These calculated values have been blurred a little, so none is exact

approximate HSE06 predicts that the complex formed by a strontium-on-hafnium substitution and a tantalum-on-hafnium substitution in monoclinic hafnium oxide (remark: the host may rearrange around Sr_Hf(0)) has a binding energy of the complex (energy cost of separating the pair) for neutral pair from neutral constituents of 3.82 eV.
approximate HSE06 gives the complex formed by a substitutional carbon dopant and a substitutional carbon dopant in diamond-cubic germanium a binding energy of the complex (energy cost of separating the pair) for (C_{Ge}-C_{Ge})²⁻ from C_{Ge}⁰ + C_{Ge}⁰ + 2 e⁻ of -0.7 eV.
approximate HSE06 gives Ca on Al's site next to Hf on Al's site in wurtzite AlN in P63mc a binding energy of the complex (energy cost of separating the pair) for (Ca_{Al}-Hf_{Al})⁰ from Ca_{Al}¹⁻ + Hf_{Al}¹⁺ of 0.42 eV.
approximate HSE06 gives O on C's site next to P on Si's site in 4H-SiC in P63mc a binding energy of the complex (energy cost of separating the pair) for neutral pair from neutral constituents of 0.86 eV.
approximate HSE06 gives the complex formed by a zirconium-on-aluminum substitution and a zirconium-on-aluminum substitution in alpha-alumina in R-3c, #167 a binding energy of the complex (energy cost of separating the pair) for neutral pair from neutral constituents of 0.86 eV.
approximate HSE06 gives the complex formed by a gallium vacancy defect and an interstitial hydrogen atom in α-gallium nitride a binding energy of the complex (energy cost of separating the pair) for neutral pair from neutral constituents of 5.21 eV.
approximate HSE06 predicts that Si on In's site next to Te on As's site in CuAu-I ordered InGaAs2 in P-4m2 (an ordered alloy) has a binding energy of the complex (energy cost of separating the pair) for E_F at the VBM of -0.3 eV.
approximate HSE06 predicts that the complex formed by a germanium-on-yttrium substitution and interstitial oxygen in cubic yttrium oxide has a binding energy of the complex (energy cost of separating the pair) for (Ge_{Y}-Oᵢ)²⁺ from Ge_{Y}¹⁺ + Oᵢ¹⁺ of 0.37 eV.
approximate HSE06 gives the complex formed by a fluorine-on-oxygen substitution and a zirconium vacancy defect in HZO in Pc, #7 (atomically ordered alloy) (remark: the host may rearrange around F_O–v_Zr(0); F_O–v_Zr can rearrange into a lower defect; the host may rearrange around v_Zr(-1); v_Zr can rearrange into a lower defect) a binding energy of the complex (energy cost of separating the pair) for (F_{O}-v_{Zr})⁰ from F_{O}¹⁺ + v_{Zr}¹⁻ of 0.92 eV.
approximate HSE06 predicts that N on S's site next to W on Mo's site in 2H-MoS2 in P63/mmc has a binding energy of the complex (energy cost of separating the pair) for neutral pair from neutral constituents of 0.26 eV.
approximate HSE06 predicts that the complex formed by an antimony-on-tin substitution and a tin vacancy defect in rutile tin dioxide (remark: the host may rearrange around Sb_Sn–v_Sn(0); Sb_Sn–v_Sn can rearrange into a lower defect; v_Sn(0) can rearrange into a lower defect; the host may rearrange around v_Sn(0); v_Sn can rearrange into a lower defect) has a binding energy of the complex (energy cost of separating the pair) for E_F at midgap of 0.99 eV.
approximate HSE06 gives Mo on In's site next to interstitial H in bixbyite In2O3 in Ia-3 a binding energy of the complex (energy cost of separating the pair) for (Mo_{In}-Hᵢ)³⁺ from Mo_{In}²⁺ + Hᵢ¹⁺ of -0.76 eV.
approximate HSE06 gives the complex formed by a silicon-on-zirconium substitution and a zirconium vacancy defect in monoclinic zirconia in P2₁/c, #14 (remark: Si_Zr–v_Zr(-4) may not be converged; v_Zr can rearrange into a lower defect) a binding energy of the complex (energy cost of separating the pair) for (Si_{Zr}-v_{Zr})⁴⁻ from Si_{Zr}⁰ + v_{Zr}⁴⁻ of 2.6 eV.
approximate HSE06 gives the complex formed by a copper-on-zinc substitution and an oxygen vacancy defect in wurtzite zinc oxide in P6₃mc, #186 a binding energy of the complex (energy cost of separating the pair) for E_F at the CBM of 0.83 eV.
approximate HSE06 predicts that O on N's site next to S on N's site in BN in F-43m has a binding energy of the complex (energy cost of separating the pair) for E_F at the VBM of -0.62 eV.
approximate HSE06 gives the complex formed by a nitrogen-on-oxygen substitution and a scandium-on-magnesium substitution in rock salt magnesium oxide a binding energy of the complex (energy cost of separating the pair) for (N_{O}-Sc_{Mg})²⁺ from N_{O}¹⁺ + Sc_{Mg}¹⁺ of -0.32 eV.
approximate HSE06 predicts that the complex formed by a boron-on-silicon substitution and a tin-on-silicon substitution in alpha-quartz silica (remark: the host may rearrange around B_Si–Sn_Si(+1)) has a binding energy of the complex (energy cost of separating the pair) for (B_{Si}-Sn_{Si})¹⁺ from B_{Si}¹⁺ + Sn_{Si}⁰ of 0.62 eV.
approximate HSE06 predicts that B on Ga's site next to In on Ga's site in zinc-blende GaAs in F-43m has a binding energy of the complex (energy cost of separating the pair) for E_F at the VBM of 0.17 eV.
approximate HSE06 predicts that the complex formed by a beryllium-on-gallium substitution and an oxygen vacancy defect in beta-gallium oxide has a binding energy of the complex (energy cost of separating the pair) for E_F at the CBM of 0.36 eV.
approximate HSE06 gives the complex formed by a substitutional aluminum dopant and a substitutional tin dopant in cubic diamond (carbon) a binding energy of the complex (energy cost of separating the pair) for (Al_{C}-Sn_{C})⁰ from Al_{C}⁰ + Sn_{C}⁰ of 1 eV.
approximate HSE06 gives the complex formed by a magnesium-on-zinc substitution and a nitrogen-on-oxygen substitution in IGZO in P2/m, #10 (atomically ordered alloy) a binding energy of the complex (energy cost of separating the pair) for (Mg_{Zn}-N_{O})¹⁻ from Mg_{Zn}⁰ + N_{O}¹⁻ of 0.48 eV.
approximate HSE06 predicts that the complex formed by an arsenic-on-silicon substitution and an arsenic-on-silicon substitution in zinc blende SiGe (atomically ordered alloy) (remark: As_Si–As_Si can rearrange into a lower defect) has a binding energy of the complex (energy cost of separating the pair) for neutral pair from neutral constituents of -0.14 eV.
approximate HSE06 gives the complex formed by an arsenic vacancy defect and a boron vacancy defect in cubic boron arsenide in F-43m, #216 (remark: v_As–v_B(-2) can rearrange into a lower defect; v_As–v_B can rearrange into a lower defect; v_As(-1) can rearrange into a lower defect) a binding energy of the complex (energy cost of separating the pair) for (v_{As}-v_{B})²⁻ from v_{As}¹⁻ + v_{B}¹⁻ of 2.67 eV.
approximate HSE06 predicts that the complex formed by an aluminum-on-silicon substitution and a phosphorus-on-silicon substitution in sinoite (disilicon dinitride oxide) has a binding energy of the complex (energy cost of separating the pair) for (Al_{Si}-P_{Si})⁰ from Al_{Si}¹⁻ + P_{Si}¹⁺ of 1.01 eV.
approximate HSE06 predicts that the complex formed by a molybdenum-on-tungsten substitution and a nitrogen-on-selenium substitution in 2H-tungsten diselenide has a binding energy of the complex (energy cost of separating the pair) for E_F at midgap of -0.08 eV.
approximate HSE06 predicts that the complex formed by a substitutional boron dopant and a substitutional platinum dopant in diamond cubic silicon has a binding energy of the complex (energy cost of separating the pair) for (B_{Si}-Pt_{Si})¹⁺ from B_{Si}¹⁻ + Pt_{Si}²⁺ of 1.15 eV.
approximate HSE06 predicts that the complex formed by an aluminum-on-silicon substitution and an oxygen vacancy defect in zircon-type ZrSiO₄ has a binding energy of the complex (energy cost of separating the pair) for (Al_{Si}-v_{O})²⁺ from Al_{Si}⁰ + v_{O}²⁺ of 1.45 eV.
approximate HSE06 predicts that the complex formed by a fluorine-on-oxygen substitution and a beryllium vacancy defect in wurtzite beryllium oxide has a binding energy of the complex (energy cost of separating the pair) for (F_{O}-v_{Be})⁰ from F_{O}¹⁺ + v_{Be}¹⁻ of 1.41 eV.
approximate HSE06 predicts that the complex formed by a calcium vacancy defect and a fluorine vacancy defect in calcium fluoride in Fm-3m, #225 (remark: the host may rearrange around v_Ca(0)) has a binding energy of the complex (energy cost of separating the pair) for neutral pair from neutral constituents of 7.05 eV.